Surrogate-model predictions

compound	method	remark	interfacial work of separation [J/m²]
ZnTe(100) covered by KSmS₂(10-14)	ML-predicted r2SCAN+rVV10	-	0.65
Ba₂PbO₄(110) covered by CaMg₂N₂(10-11)	ML-predicted r2SCAN+rVV10	-	1.12
YGa₂(10-11) covered by ThSe(100)	ML-predicted r2SCAN+rVV10	-	1.41
Im-3m V(110) on Fd-3m MgCu2(100)	ML-predicted r2SCAN+rVV10	-	3.59
Ca₂SnO₄(111) covered by Sn(100)	ML-predicted r2SCAN+rVV10	this method failed a lab check: work of separation	0.83
P63/mmc V2AlC(10-10) on Pm-3n Cr3Si(100)	ML-predicted r2SCAN+rVV10	-	3.12
LaH₂(111) covered by CrO₂(101)	ML-predicted r2SCAN+rVV10	-	3.35
LaNbO₄(010) covered by Zr₅Te₄(110)	ML-predicted r2SCAN+rVV10	this method failed a lab check: work of separation	0.86
A15 W(111) covered by LiZn(111)	ML-predicted r2SCAN+rVV10	-	3.39
film of Pt(111) on C-terminated Ti₃AlC(111)	ML-predicted r2SCAN+rVV10	this method has passed no lab check, and failed one on pairs that react	5.23
Im-3m Li(110) on P63/mcm Y5Si3(0001)	ML-predicted r2SCAN+rVV10	-	1.49
CuAu(101) covered by YCu₅(0001)	ML-predicted r2SCAN+rVV10	-	3.09
tetragonal MoO₂(100) covered by Ti₅Si₄(001)	ML-predicted r2SCAN+rVV10	-	2.44
CoF₂(100) covered by rock-salt NbN(100)	ML-predicted r2SCAN+rVV10	this method failed a lab check: work of separation	1.38
Pnma Ni2Ge(001) on P-62m Pt2Ge(10-10)	ML-predicted r2SCAN+rVV10	-	3.48
Cmcm V2B3(010) on P42/ncm AuBr(001)	ML-predicted r2SCAN+rVV10	this method failed a lab check: work of separation	1.26
P63/mmc Zr(10-11) on I-42d CuInSe2(101)	ML-predicted r2SCAN+rVV10	this method failed a lab check: work of separation	2.83
Fm-3m Pt(100) on P42/mnm CoGa3(111)	ML-predicted r2SCAN+rVV10	-	4.26
Na₂HgO₂(001) covered by cubic GeTe(100)	ML-predicted r2SCAN+rVV10	-	0.28
Pt₂B(0001) covered by CuAu₃(111)	ML-predicted r2SCAN+rVV10	-	3.47
RbSmO₂(10-11) covered by YB₆(110)	ML-predicted r2SCAN+rVV10	this method failed a lab check: work of separation	1.5
Ba(110) on MgB-ended MgB2(10−14) (aluminium diboride structure)	ML-predicted r2SCAN+rVV10	this method has passed no lab check, and failed one on pairs that react	1.57
CdGeAs₂(110) covered by NaF(100)	ML-predicted r2SCAN+rVV10	-	0.22
Er₂O₂Se(01-11) covered by ε-GaSe(0001)	ML-predicted r2SCAN+rVV10	-	0.3